Rough figures, taken from calculations and perturbed at random

Q: What does approximate HSE06 give for a nearest-neighbor pair of a V_Ga vacancy and a S_N substitution in wurtzite GaN (remark: S_N–v_Ga can rearrange into a lower defect)?
A: The transition level below conduction band (+1/0) is 2.37 eV.

Q: What does approximate HSE06 give for substitutional C on the O sublattice beside a Ba_Hf substitution in m-HfO2 (remark: the host may rearrange around Ba_Hf–C_O(+4); Ba_Hf–C_O(+4) may not be converged)?
A: The ε(+4/+2) above the valence band maximum is 2.09 eV.